Rough figures, taken from calculations and perturbed at random.

Q: What is the approximate r2SCAN average segregation energy per defect for the B-doped Rh Σ11(113) GB (interstitial site 1)? A: about -0.7 eV.
Approximate r2SCAN | the Ti_Zr-O_i associate in monoclinic zirconium dioxide (P21/c, No. 14) | pairing energy (positive = bound) for Ti_Zr× + O_i•• → (Ti_Zr–O_i)•• | 0.53 eV
Note that the approximate r2SCAN (Ansatz, on VASP's structure, k points: 4) change in electron barrier height (ΔΦB,n) for Si-site S at the junction of amorphous Ti0.50Si0.50 with Si (sample no. 13, layer 1, site no. 2, local environment: 2 Ti, 3 Si) is about -0.04 eV.
System: Mg on Hf's site next to Si on Hf's site in HfZrO4 (Pc, an ordered alloy); functional: approximate r2SCAN; pairing energy (positive = bound) for Mg_Hf′′ + Si_Hf× → (Mg_Hf–Si_Hf)′′: 0.34 eV.
[approximate r2SCAN+rVV10 with HSE06 band edges] The valence-band offset (Ca3PN minus TeO2) for the Ca3PN (100)/TeO2 (101) heterointerface is about 3.24 eV.
Entry for sulfur substituted for arsenic or phosphorus at the interface between In0.5Ga0.5As and the InP(001) substrate (areal density 1.43 × 10¹⁴ cm⁻²): approximate r2SCAN dopant energy at the interface relative to that in bulk In0.5Ga0.5As = about -0.04 eV.
For a substitutional Bi impurity (Ge or Si site) at the Si0.5Ge0.5-on-Si(001) interface (areal density 1.69 × 10¹⁴ cm⁻²) (remark: the alloy is an ordered stand-in), the approximate r2SCAN solute segregation energy ΔE_seg referenced to a bulk-like site in Si is 0.1 eV.
When carbon replacing germanium or silicon at the interface of Si0.5Ge0.5 grown on (001)-oriented germanium (areal density 1.55 × 10¹⁴ cm⁻²) (remark: the alloy is an ordered stand-in) is treated with approximate HSE06, the energy change on moving the impurity from the main interface site to the Ge site in the bulk of Si0.5Ge0.5 is 0.1 eV.
